Learned estimates of DFT results for known or invented materials (not simulated directly):

| Formula | Space group | Theory | Imaginary part of the interband dielectric function at 2 eV |
|---|---|---|---|
| Ca6MgAl9Ir2 | Cm | ML-r²SCAN | 19 |
| BiTaSe₂ | P6̄m2 | ML-r²SCAN | 9 |
| Cu₇Mg₃ | C2/m | ML-r²SCAN | 2.2 |
| Y₅HfRh₆ | I4₁22 | ML-r²SCAN | 11 |
| La₈Y₁₅Hf₃Zr₂Ir₁₂ | I4̄m2 | ML-r²SCAN | 18 |
| Ta3NiSn | P63/mmc | ML-r²SCAN | 23 |
| RhIrCoPd | Pmmm | ML-r²SCAN | 30 |
| Sc₂PdGe₆ | Cmce | ML-r²SCAN | 26 |
| ScHfCu₄ | Pmmm | ML-r²SCAN | 13 |
| V₆GaH | Pm3̄ | ML-r²SCAN | 30 |
| Pd₁₄CuAl | Amm2 | ML-r²SCAN | 18 |
| Sr₄PdBi₈ | Pmm2 | ML-r²SCAN | 12 |